Values estimated by a neural network for known or invented materials (not calculations).

| Formula | Symmetry | System | Functional | Wigner coherence term as a percentage of total κL |
|---|---|---|---|---|
| Sr2BiInS6 | P21/c | at 300 K | ML-DFT (r2SCAN) | 20.6 |
| ZnMg₃Ca₃BaO₈ | P1 | at T = 300 K | ML-DFT (r2SCAN) | 22.8 |